Machine-learning estimates, not calculations

crystal & theory & remark & work of separation [J/m²] \\
\hline
beryllium(0001) bonded to C-terminated ditungsten carbide (110) & ML-estimated r2SCAN+rVV10 & this method has passed no lab check, and failed one on pairs that react & 2.9 \\
cubic LaCd(100) with a hexagonal LiPd(0001) overlayer & ML-estimated r2SCAN+rVV10 & - & 3.3 \\
hexagonal YCu$_{5}$(10$\bar{1}$0) with a tetragonal indium bismuthide (001) overlayer & ML-estimated r2SCAN+rVV10 & - & 1.5 \\
orthorhombic indium vanadate (010) with a hexagonal tantalum disulfide (0001) overlayer & ML-estimated r2SCAN+rVV10 & this method failed a lab check: work of separation & 0.3 \\
tetragonal gold(I) bromide (001) with a tetragonal Cu$_{2}$CdSiTe$_{4}$(001) overlayer & ML-estimated r2SCAN+rVV10 & - & 0.3 \\
gold(001) bonded to calcium stannate (001) & ML-estimated r2SCAN+rVV10 & this method failed a lab check: a work of adhesion's change between two substrates & 1.1 \\
cubic lanthanum oxide (110) with a cubic iron(110) overlayer & ML-estimated r2SCAN+rVV10 & this method failed a lab check: work of separation & 0.8 \\
rhombohedral RbErO$_{2}$(0001) with a cubic platinum(111) overlayer & ML-estimated r2SCAN+rVV10 & this method failed a lab check: work of separation & 0.6 \\
orthorhombic AgCu$_{2}$PS$_{4}$(010) with a cubic tantalum nitride (100) overlayer & ML-estimated r2SCAN+rVV10 & this method failed a lab check: work of separation & 1.1 \\
rhombohedral GST124(0001) with a monoclinic arsenic trisulfide (010) overlayer & ML-estimated r2SCAN+rVV10 & - & 0.3 \\
trigonal SrMg$_{2}$Bi$_{2}$(10$\bar{1}$1) with a cubic niobium nitride (100) overlayer & ML-estimated r2SCAN+rVV10 & this method failed a lab check: work of separation & 0.9 \\
tetragonal Nb$_{3}$Si$_{2}$(111) with an orthorhombic BaAg$_{2}$(011) overlayer & ML-estimated r2SCAN+rVV10 & - & 1.8 \\
tetragonal Ba$_{2}$TiSi$_{2}$O$_{8}$(100) with a cubic sodium telluride (111) overlayer & ML-estimated r2SCAN+rVV10 & - & 0.6 \\
cubic HfW$_{2}$(111) with a tungsten(110) [Im$\bar{3}$m] overlayer & ML-estimated r2SCAN+rVV10 & - & 6.5 \\
Immm K2PtS2(001) on Ibam Ba2ZnSb2(010) & ML-estimated r2SCAN+rVV10 & - & 0.3 \\
cubic rubidium fluoride (100) with a hexagonal hafnium diboride (0001) overlayer & ML-estimated r2SCAN+rVV10 & this method failed a lab check: work of separation & 0.7 \\